{"formula": "HgIn4P4S", "sg": "R3m", "case": "Mg on In's site", "xc": "ML-HSE", "remark": "further charges may be stable", "ε(0/−1) − E_v [eV]": 0.02}